Approximate values from a learned model for real and hypothetical materials:

With ML-r2SCAN, we obtain for Hf3InRuS6O3 (R3m) a heat of formation of -1.91 eV/atom. With ML-r2SCAN+rVV10, we obtain for Ge20.2Zr9K8.2O62.5 glass (remark: a learned potential made the glass) an energy of formation of -2.32 eV/atom. Calculations on bilayer Al2Si4S11 with ML-r2SCAN+rVV10 (remark: this method failed a lab check) yield a W_sep of 0.229 J/m2. Calculations on a film of GdSi on α-Ga2O3(0001) with ML-r2SCAN yield a specific interfacial energy of -4.51 J/m2. With ML-r2SCAN with HSE06 band edges, we obtain for the Sc interstitial in tetragonal LaNbO4 (growth conditions giving the lowest defect formation energy) (remark: further charges may be stable) a midgap formation energy of 0.84 eV. With an ML model of a learned potential, we obtain for Si21.1La9.7Al5O64.2 glass a density of 3.51 g/cm^3. With ML-r2SCAN+rVV10, we obtain for amorphous AlHfZrSiON (14 at.% Al, 13.6 at.% Hf, 7.2 at.% Zr, 5.2 at.% Si, 34.2 at.% O and 25.8 at.% N) (remark: a learned potential made the glass) an energy of formation of -2.55 eV/atom. With ML-HSE06 + spin-orbit coupling, we obtain for the Zn0.3125Mg0.6875Se0.625Te0.375–Ga0.625Al0.375Sb heterointerface on a (001) InP substrate (remark: this method failed a lab check) a valence band discontinuity ΔEv (positive if higher in Zn0.3125Mg0.6875Se0.625Te0.375) of -1.61 eV. With ML-r2SCAN+rVV10, we obtain for a (510)-oriented Cd4FeSe5 surface (Cmc21) an E_vac − E_VBM of 5.35 eV. Calculations on hafnium-titanium-nitrogen-hydrogen glass (60 at.% Hf, 9 at.% Ti, 19 at.% N and 12 at.% H, mass density 2.467 g cm⁻³) with ML-r2SCAN+rVV10 (remark: a learned potential made the glass) yield a modulus of elasticity of 151 GPa. Calculations on the LaAlO3–KSb0.5Nb0.5O3 heterointerface on a (001) SrTiO3 substrate with an ML model of a dielectric-dependent hybrid + spin-orbit coupling (remark: this method failed a lab check) yield a valence band discontinuity ΔEv (positive if higher in LaAlO3) of 0.42 eV. With ML-r2SCAN with HSE06 band edges, we obtain for antisite Zn on the Te sublattice in ordered Mg0.5Zn0.5Te0.125S0.875 (P-4m2) (remark: further charges may be stable) an E(0/-) - E_VBM of 2.42 eV. With ML-r2SCAN with HSE06's shift, we obtain for amorphous Sb12Ge6Se82 (remark: a learned potential made the glass; this method failed a lab check) a predicted band gap energy by the Tauc method of 1.39 eV. Calculations on C15H23BrO5 (P1) with ML-r2SCAN+rVV10 yield a hole effective mass mh* of 13.9 m0. With ML-r2SCAN, we obtain for LiAg2SbTeS3 (P1) a heat of formation of -0.39 eV/atom. With ML-r2SCAN, we obtain for the (051) surface of Ga2Ti8GeO21 (Imm2) (from the bulk band edges) an E_vac − E_VBM of 7.61 eV. Calculations on Pb23.6Ba12.7Zr9.1O54.5 glass with ML-r2SCAN with HSE06's shift (remark: a learned potential made the glass; this method failed a lab check) yield a predicted band gap energy by the Tauc method of 2.76 eV. With an ML model of the study of a defect (r2SCAN+rVV10, against HSE06's band edges), we obtain for the H interstitial in Hg4BeSe5 (I-4) (remark: further charges may be stable) a formation energy of the defect with the Fermi level at mid-gap, under growth conditions that favour it of 0.88 eV. Calculations on amorphous Ti58Si42 oxynitride with 39% N with ML-r2SCAN (remark: a learned potential made the glass) yield a predicted Eg (with band tails) of 1.90 eV. With ML-HSE06, we obtain for Pd2IrSe6 (Pnnm) a predicted VBM–CBM gap of 0.00 eV. With ML-r2SCAN+rVV10, we obtain for C(0001) (graphite type) with a Pb(111) overlayer (remark: this method failed a lab check) an ideal work of separation of 0.37 J/m2. Calculations on Mg18.6Hf10.7Ti10.3O60.5 glass with ML-r2SCAN+rVV10 (remark: a learned potential made the glass) yield a density of 5.49 g/cm^3. With ML-r2SCAN+rVV10, we obtain for the (100) surface of K2BeSnS4 (I-4) an E_vac − E_VBM of 6.12 eV. Calculations on Li3CaFe5AsN4 (P4/mmm) with ML-HSE06 yield a predicted VBM–CBM gap of 0.00 eV.